compound  symmetry  method  mean atomic volume [Å³/atom]
triclinic Fe2Al5Ge3  No. 1  ML-DFT-r2SCAN  15.6